Approximate values from a learned model:

With ML-r2SCAN, we obtain for Ge3 Li4 O12 Zr2 [#167] an effective mass of electrons in the (001) plane of 0.7 m_0.

With ML-r2SCAN, we obtain for N5 Sr4 Tc1 [#79] an effective mass of electrons in the (001) plane of 2.6 m_0.

With ML-r²SCAN+rVV10, we obtain for Cl6 Ir1 Na2 Rb1 [#148] an effective mass of electrons in the (001) plane of 5 m_0.

With ML-r²SCAN+U, we obtain for Fe1 O8 Pb1 S2 [#96] an effective mass of electrons in the (001) plane of 14 m_0.

With ML-r²SCAN+rVV10, we obtain for Bi7 Br12 Np1 [#148] an effective mass of electrons in the (001) plane of 0.9 m_0.

With ML-r²SCAN+rVV10, we obtain for Au1 K2 Po4 Rb2 Ta1 [#121] an effective mass of electrons in the (001) plane of 0.8 m_0.

Calculations on F1 I1 K1 [#139] with ML-r²SCAN+rVV10 yield an effective mass of electrons in the (001) plane of 2.4 m_0.

With ML-r²SCAN+rVV10, we obtain for Ba4 Mg1 S5 [#79] an effective mass of electrons in the (001) plane of 0.5 m_0.

Calculations on Bi3 K3 S8 Zr1 [#166] with ML-r²SCAN+rVV10 yield an effective mass of electrons in the (001) plane of 0.3 m_0.

With ML-r2SCAN, we obtain for Au2 Ba4 S8 Sr1 [#139] an effective mass of electrons in the (001) plane of 0.3 m_0.

Calculations on In3 Li2 Na1 S3 Se3 [#157] with ML-r2SCAN yield an effective mass of electrons in the (001) plane of 0.21 m_0.

With ML-r2SCAN, we obtain for Ba2 O10 Rb1 Ta3 [#123] an effective mass of electrons in the (001) plane of 0.3 m_0.

With ML-r2SCAN, we obtain for B2 S4 Sr1 [#148] an effective mass of electrons in the (001) plane of 1.8 m_0.

With ML-r²SCAN+rVV10, we obtain for Ga1 In1 Li2 Te4 [#121] an effective mass of electrons in the (001) plane of 0.4 m_0.

Calculations on Ba1 Hf4 S2 Se7 [#143] with ML-r²SCAN+rVV10 yield an effective mass of electrons in the (001) plane of 0.6 m_0.

With ML-r²SCAN+rVV10, we obtain for PbZnH6F12 [P321] an effective mass of electrons in the (001) plane of 1.5 m_0.